At the ML-r2SCAN+U level, AlAsO6W [P-31c, no. 163] shows a band gap pressure coefficient of -35 meV/GPa. At the ML-r2SCAN level, Cu2Te3V [I4/mmm, no. 139] shows a lowest plasmon energy of 17.0 eV.